Formula  Space group  Case  Theory  Remark  Result
Zr3Zn on top of amorphous ZrO2  -  -  ML-DFT-r2SCAN  a learned potential made the glass; this method failed a lab check  effective work function 3.7 eV
Ga0.5625In0.4375As/In0.75Ga0.25As0.375P0.625 heterostructure grown on InAs0.6875P0.3125(001)  -  -  ML-HSE06 + SOC  this method failed a lab check  valence band step from In0.75Ga0.25As0.375P0.625 to In0.4375Ga0.5625As 0.2 eV
amorphous As31Ga8S61  -  -  ML-r2SCAN+D3  a learned potential made the glass  energy of formation (E_form) -0.2 eV per atom
TbPS  Pnma  (010) surface  ML-DFT-r2SCAN  -  surface energy σ 0.8 J m-2
RbCu3Te2  P-1  Pd on Cu's site  ML-r2SCAN with HSE06 band edges  further charges may be stable  (0/−) charge transition level above the VBM 0.5 eV
InSe  R3m  N on Se's site, in the growth that favours it most  ML-r2SCAN+rVV10 with HSE06 band edges  further charges may be stable  formation energy for E_F in the middle of the band gap 2.3 eV
Cu2O(110)/PtF4(010), coincidence cell 2  -  -  ML-r2SCAN+rVV10 with HSE06 band edges  -  valence band step from PtF4 to Cu2O 1.2 eV
PtRh2Ta2  C2/m  (101) surface  ML-DFT-r2SCAN  -  workfunction 4.6 eV